Ba12Ca4Po3Se4S9 [P-43m], Se_Ba center
functional: ML-hybrid DFT (HSE06)
remark: further charges may be stable
(0/-) charge transition level above the VBM: 1.35 eV

K4Au2SbAs [Amm2]
functional: ML-r2SCAN+rVV10
estimated band gap E_g: 1.30 eV

C15 HfMo2(110)/hexagonal aluminum nitride (10-10) interface
functional: ML-r2SCAN+rVV10 with HSE06 band edges
remark: this method failed a lab check
electron Schottky barrier: 2.48 eV

Ba5Sr3In2As20 [Pbam]
functional: ML-r2SCAN+rVV10
formation energy per atom: -0.85 eV atom⁻¹

Rh [P6_3/mmc], single arsenic impurity atom
functional: ML-DFT (r2SCAN)
E_sol relative to the pure solute element: -0.31 eV

Ag [Fm-3m], dilute S solute
functional: ML-DFT (r2SCAN)
E_sol relative to the pure solute element: 0.40 eV

C8H10Br2MnNb4O2 [C2/c]
functional: ML-r2SCAN+rVV10
remark: without LO-TO splitting
highest phonon wavenumber at q = 0 (without LO–TO splitting): 3031 1/cm

K2Li2SnTe4(1 1 1) [Fmm2]
functional: ML-DFT (r2SCAN)
E_vac − E_VBM: 4.63 eV

NaTiVO5 [C2/c], Mo_V center
functional: ML-r2SCAN with HSE06 band edges
remark: further charges may be stable
(+/0) charge transition level above the VBM: 3.33 eV

amorphous gallium-arsenic-selenium (25 at.% Ga, 21 at.% As and 54 at.% Se)
functional: ML-r2SCAN with HSE06's shift
remark: a learned potential made the glass; this method failed a lab check
estimated E_Tauc: 1.56 eV

crystalline Ti on amorphous SiO2
functional: ML-DFT (r2SCAN)
remark: a learned potential made the glass; this method failed a lab check
effective work function: 3.70 eV

Mn3Ti(0 1 1) [P2/m]
functional: ML-DFT (r2SCAN)
surface energy γ: 1.96 J m⁻²

NaYFe6 [C222_1]
functional: ML-DFT (r2SCAN)
estimated band gap E_g: 0.00 eV

KGdZrGeO6 [P-1]
functional: ML-DFT (r2SCAN)
ε_s: 14.1

tetragonal InGaP2(100) [zincblende (110)] with a rhombohedral Y6WO12(11-20) overlayer
functional: ML-r2SCAN+rVV10 with HSE06 band edges
barrier height for holes going from Y6WO12 to InGaP2: -1.57 eV

K4AgPu3O12 [C2/m]
functional: ML-r2SCAN+U
modulus of rigidity (G): 31.1 GPa

C3H4O2N2 [C2/m]
functional: ML-r2SCAN+rVV10
conduction-band effective mass: 3.1 m_e

Ca26Hg(O2)27 [I4/mmm]
functional: ML-r2SCAN+rVV10
modulus of rigidity (G): 49 GPa

palladium(110)/arsenene monolayer junction
functional: ML-r2SCAN+rVV10
energy per unit area to separate the interface into unrelaxed slabs: 2.64 J m⁻²

antimony(0001)/zinc fluoride (110)
functional: ML-r2SCAN+rVV10
remark: this method failed a lab check
separation work: 0.32 J m⁻²

amorphous Ga27Sb10Te35Se28
functional: ML-r2SCAN+rVV10
remark: a learned potential made the glass
formation energy per atom: -0.32 eV atom⁻¹

Sr2Mg7Zn4Cu3Pd15Pt3 [P-4m2]
functional: ML-DFT (r2SCAN)
estimated band gap E_g: 0.00 eV

Zn0.875Mg0.125Se0.9375Te0.0625/aluminum arsenide heterostructure, pseudomorphic on GaAs(110)
functional: ML-HSE06+SOC
remark: this method failed a lab check
barrier height for holes going from Zn0.875Mg0.125Se0.9375Te0.0625 to AlAs: -0.44 eV

MgYAlF6 [P312], at 300 K
functional: ML-DFT (r2SCAN)
isotope-pure lattice thermal conductivity (LTC): 4.0 W/(m K)

ZrCd7Ga2Sn [R-3m]
functional: ML-DFT (r2SCAN)
estimated band gap E_g: 0.00 eV

thallium(0001)/tungsten trioxide (010)
functional: ML-r2SCAN+rVV10
remark: this method failed a lab check
separation work: 0.65 J m⁻²

amorphous Sr0.9La0.1O1.05 on GaN
functional: ML-r2SCAN with hybrid band edges
remark: a learned potential made the glass; this method failed a lab check
conduction band offset (CBO, Sr0.9La0.1O1.05 relative to GaN): 1.04 eV

Hf10Ta2Cd4HgSi8Te4 [C2/m]
functional: ML-r2SCAN+rVV10
modulus of rigidity (G): 36.4 GPa

La2RuSi(01-18) [R3m]
functional: ML-r2SCAN+rVV10
surface energy γ: 0.91 J m⁻²

Al0.75Ga0.25N/Mg0.125Cd0.125Zn0.75O on GaN(0001)
functional: ML-HSE06+SOC
remark: this method failed a lab check
barrier height for electrons going from Al0.75Ga0.25N to Mg0.125Cd0.125Zn0.75O: -1.43 eV

amorphous B38.9Ca4.8O42.8N13.5
functional: ML-r2SCAN+rVV10
remark: a learned potential made the glass
ρ: 2.17 g/cm³

YOsH5 [P-1]
functional: ML-r2SCAN, quasi-harmonic to first order
mean linear thermal expansion coefficient at 300 K from r2SCAN: 13.0 ×10⁻⁶ K⁻¹